ML estimates for real and hypothetical materials (not simulated directly).

Calculations on Mn3SiO4F2 (space group Pnma) with ML-r2SCAN+U and HSE06 yield an electronic part of the relative permittivity (ε_el) of 2.90. Calculations on Rh2PtBi2Sb (space group P63/mmc) with ML-r2SCAN+rVV10 yield a heat of formation of -0.26 eV per atom. With ML-r2SCAN+rVV10, we obtain for GeSe(001) on NaF(100) (remark: this method failed a lab check) an interfacial work of separation of 0.22 J/m2. Calculations on Rb2ScNdO4 (space group P2/m) with ML-r2SCAN yield a conduction-band effective mass of 0.70 mₑ. With ML-r2SCAN, we obtain for Ag2SrF8 (space group I422) (remark: without LO-TO splitting) a highest Γ-point phonon frequency of 591 1/cm. Calculations on glassy Te0.79As0.21 with ML-r2SCAN+D3 (remark: a learned potential made the glass) yield a formation energy per atom (ΔE_f) of 0.12 eV per atom. With ML-r2SCAN, we obtain for H10PbC13O6 (space group I-43m) a hole effective mass m_h* of 6.1 mₑ. With ML-r2SCAN+rVV10, we obtain for glassy GaAlOx (Ga:Al = 84:16) (remark: a learned potential made the glass) a formation energy per atom (E_form) of -2.19 eV per atom.